| compound | symmetry | system | functional | remark | result |
|---|---|---|---|---|---|
| amorphous arsenic-antimony-tellurium-selenium (32 at.% As, 5 at.% Sb, 36 at.% Te and 27 at.% Se) | - | - | ML-r2SCAN with HSE06's shift | a learned potential made the glass; this method failed a lab check | predicted Tauc gap energy E_T 0.9 eV |
| SnGe23Se7S17 | C2/c | - | ML-HSE06 | - | predicted band gap 1.1 eV |
| rhombohedral Ga2O3(0001)/SrCO3(100) stack | - | - | ML-r2SCAN+rVV10 with HSE06 band edges | - | valence band discontinuity ΔE_v (positive if higher in Ga2O3) 0.0 eV |
| RbH6Si12C12O3Cl | P21/m | - | ML-r2SCAN | - | predicted band gap 3.3 eV |
| Ca(ClO3)2·H2O | C2/c | point defect V_H | ML-r2SCAN with HSE06 band edges | further charges may be stable | acceptor level (0/−1) above E_v 2.9 eV |
| Lu2As4O9 | P321 | Mg on Lu's site | ML-r2SCAN with HSE06 band edges | further charges may be stable | acceptor level (0/−1) above E_v 1.1 eV |
| amorphous SiO2/HfO2 with an oxide layer of 75% Ag and 25% Ho | - | - | ML-r2SCAN | a learned potential made the glass; this method failed a lab check; the HfO2 is largely crystalline | threshold voltage shift -0.88 V |
| Ba2Rh3Si2 | I213 | (110) surface | an ML model of the study of adsorption in HSE06 (starting from r2SCAN's structures) | - | adsorption energy E_ads of CO calculated with the HSE06 hybrid functional -2.2 eV |
| InP(001) with a Mo2S3 overlayer | - | - | ML-r2SCAN with HSE06 band edges | this method failed a lab check | Schottky barrier Φ_n 0.4 eV |
| CsTi2(VO4)3 | R-3c | - | ML-r2SCAN | - | electron effective mass 1.9 mₑ |
| PtP2(100)/SiO2(101) [I-42d] stack, fit 2 | - | - | ML-r2SCAN+rVV10 with HSE06 band edges | - | valence band discontinuity ΔE_v (positive if higher in PtP2) 3.5 eV |
| a-Si19.1Ge8.8Ca7.2Ta3.1O44.5N17.3 | - | - | ML-r2SCAN+rVV10 | a learned potential made the glass | energy of formation ΔE_f -2.2 eV atom⁻¹ |
| Ba4SnSiS8 | Pmc21 | point defect V_Ba | an ML model of the study of a defect (r2SCAN+rVV10, against HSE06's band edges) | further charges may be stable | defect formation energy at mid-gap under the most favorable growth conditions 0.8 eV |
| largely disordered PtSc/amorphous HfO2 interface, interfacial oxygen 2 nm⁻² | - | - | ML-r2SCAN | a learned potential made the glass; this method failed a lab check | Φ_m,eff 3.6 eV |
| KZr2Ni2BiSb2 | P3m1 | - | ML-r2SCAN | without LO-TO splitting | top zone-centre optical mode 225 cm^-1 |
| Be2TeSe | I-42d | point defect B_Se, in the growth regime where the defect forms most readily | ML-r2SCAN with HSE06 band edges | further charges may be stable | formation energy (E_F = E_g/2) 1.4 eV |